These calculated values have been blurred a little, so none is exact.

System: a Si–Si defect pair (Si_Hf–Si_Hf) in baddeleyite-type hafnium oxide; functional: approximate hybrid DFT (HSE06); pair binding energy for EF at midgap (isolated defects minus complex): about 0.0 eV.
Approximate hybrid DFT (HSE06) predicts the pair binding energy for EF at the VBM (isolated defects minus complex) for a Sc–Si defect pair (Sc_Al–Si_Al) in wurtzite aluminum nitride (P63mc, no. 186) to be about 0.52 eV.
For a Zn–vacancy defect pair (Zn_Ga–V_Ga) in IGZO (InGaZnO4) (P2/m, no. 10, an ordered alloy) (remark: the host may rearrange around Zn_Ga–v_Ga(-1); the host may rearrange around v_Ga(0); v_Ga can rearrange into a lower defect), the pair binding energy for Zn_Ga′ + V_Ga^× -> (Zn_Ga-V_Ga)′ (isolated defects minus complex) at the approximate PBE0 level of theory is 0.0 eV.
The approximate hybrid DFT (HSE06) value of the pair binding energy for EF at midgap (isolated defects minus complex) for a Zn–Cu defect pair (Zn_Si–Cu_i) in diamond cubic silicon is 1.32 eV.
Entry for a B–B defect pair (B_Si–B_Si) in sinoite (disilicon dinitride oxide) (remark: the host may rearrange around B_Si–B_Si(+1)): approximate PBE0 pair binding energy for B_Si^× + B_Si^• -> (B_Si-B_Si)^• (isolated defects minus complex) = about 1.80 eV.
Method: approximate hybrid DFT (HSE06); property: pair binding energy for N_O^× + N_O^•• -> (N_O-N_O)^•• (isolated defects minus complex); structure: N on O's site next to N on O's site in rhombohedral LaAlO3 (R-3c) (remark: the host may rearrange around N_O(+2)); value: about 3.02 eV.
As for a Hf–N defect pair (Hf_Al–N_O) in rhombohedral perovskite lanthanum aluminate (remark: Hf_Al–N_O(+5) is lower with its parts further apart; Hf_Al–N_O(+5) may not be converged), the pair binding energy for Hf_Al^• + N_O^•••• -> (Hf_Al-N_O)^••••• (isolated defects minus complex) with approximate DFT (r2SCAN) comes out at -1.1 eV.
Note on a C–H defect pair (C_O–H_i) in ferroelectric orthorhombic hafnium oxide: pair binding energy for C_O′′ + H_i′ -> (C_O-H_i)′′′ (isolated defects minus complex) with approximate DFT (r2SCAN) is -0.2 eV.
Here the pair binding energy for Sc_Hf′ + H_i^• -> (Sc_Hf-H_i)^× (isolated defects minus complex) for a Sc–H defect pair (Sc_Hf–H_i) in m-hafnium oxide is given by approximate hybrid DFT (HSE06) as about 0.84 eV.
For a F–F defect pair (F_O–F_O) in hafnon (hafnium silicate), we find the approximate DFT (r2SCAN) pair binding energy for F_O^• + F_O^• -> (F_O-F_O)^•• (isolated defects minus complex) to be about 0.2 eV.
For a system consisting of a N–N defect pair (N_C–N_C) in 3C-silicon carbide, the approximate DFT (r2SCAN) pair binding energy for N_C^• + N_C^• -> (N_C-N_C)^•• (isolated defects minus complex) is about -0.5 eV.
Question: For a B–Cu defect pair (B_Si–Cu_i) in α-quartz silica (P3221, no. 154) (remark: the host may rearrange around B_Si–Cu_i(-2); the host may rearrange around Cu_i(-1)), what is the pair binding energy for B_Si′ + Cu_i′ -> (B_Si-Cu_i)′′ (isolated defects minus complex) in approximate PBE0? Answer: about 0.1 eV.
If you need the pair binding energy for Mn_Ga′ + V_N^• -> (Mn_Ga-V_N)^× (isolated defects minus complex) for a Mn–vacancy defect pair (Mn_Ga–V_N) in wurtzite gallium nitride (P63mc, no. 186), approximate DFT (r2SCAN) gives 1.64 eV.
Within the approximate hybrid DFT (HSE06) approximation, the pair binding energy for EF at the VBM (isolated defects minus complex) for interstitial N next to interstitial O in 4H-SiC (P63mc) (remark: N_i–O_i can rearrange into a lower defect; N_i can rearrange into a lower defect) takes the value 2.0 eV.
Next is an In–Ga defect pair (In_Ga–Ga_i) in monoclinic gallium oxide, where approximate PBE0 puts the pair binding energy for In_Ga^× + Ga_i^••• -> (In_Ga-Ga_i)^••• (isolated defects minus complex) at 0.4 eV.
Within approximate hybrid DFT (HSE06), the pair binding energy for EF at midgap (isolated defects minus complex) for a Te–Zn defect pair (Te_As–Zn_Ga) in CuAu-I ordered InGaAs2 (P-4m2, no. 115, an ordered alloy) comes to 0.6 eV.
Next is an O–H defect pair (O_Se–H_i) in 2H-tungsten diselenide, where approximate hybrid DFT (HSE06) puts the pair binding energy for O_Se^× + H_i^• -> (O_Se-H_i)^• (isolated defects minus complex) at about 0.22 eV.
